Machine-learning estimates for known or invented materials

ML-r2SCAN with HSE06 band edges run on Nb3Te on H-terminated diamond(111) (remark: this method failed a lab check) finished: n-type Schottky barrier height = 4.80 eV
ML-r2SCAN with HSE06 band edges run on Sc3RuC4 on Si(001), with Bi segregated at the interface (remark: this method failed a lab check) finished: n-type Schottky barrier height = 0.21 eV
ML-r2SCAN with HSE06 band edges run on ZrCr2 on ZnTe(110) (remark: this method failed a lab check) finished: n-type Schottky barrier height = 0.80 eV
ML-r2SCAN with HSE06 band edges run on ZrNi2Ga on Si(110), with Ca segregated at the interface (remark: this method failed a lab check) finished: n-type Schottky barrier height = 0.36 eV
ML-r2SCAN with HSE06 band edges run on Au2Pb on Si(110), with Y segregated at the interface (remark: this method failed a lab check) finished: n-type Schottky barrier height = 0.58 eV
ML-r2SCAN with HSE06 band edges run on TaIr on ZnSe(001) (remark: this method failed a lab check) finished: n-type Schottky barrier height = 1.25 eV
ML-r2SCAN with HSE06 band edges run on RuSb on InP(001) (remark: this method failed a lab check) finished: n-type Schottky barrier height = 0.38 eV
ML-r2SCAN with HSE06 band edges run on Zr2Cu on CdSe(0001) (remark: this method failed a lab check) finished: n-type Schottky barrier height = -0.49 eV
ML-r2SCAN with HSE06 band edges run on V3Ge on AlP(110) (remark: this method failed a lab check) finished: n-type Schottky barrier height = 0.63 eV
ML-r2SCAN with HSE06 band edges run on Lu5Si3 on ZnO(10-10) (remark: this method failed a lab check) finished: n-type Schottky barrier height = -0.26 eV
ML-r2SCAN with HSE06 band edges run on Zr2Ga on α-Ga2O3(0001) (remark: this method failed a lab check) finished: n-type Schottky barrier height = 0.02 eV
ML-r2SCAN with HSE06 band edges run on HfW2 on α-Ga2O3(0001) (remark: this method failed a lab check) finished: n-type Schottky barrier height = 0.15 eV
ML-r2SCAN with HSE06 band edges run on TiC on 3C-SiC(001) (remark: this method failed a lab check) finished: n-type Schottky barrier height = 0.01 eV
ML-r2SCAN with HSE06 band edges run on RhPb2 on InAs(001) (remark: this method failed a lab check) finished: n-type Schottky barrier height = -0.35 eV
ML-r2SCAN with HSE06 band edges run on RhPb2 on Si(111) (remark: this method failed a lab check) finished: n-type Schottky barrier height = 0.63 eV
ML-r2SCAN with HSE06 band edges run on Nb3Ir on β-Ga2O3(010) (remark: this method failed a lab check) finished: n-type Schottky barrier height = 0.27 eV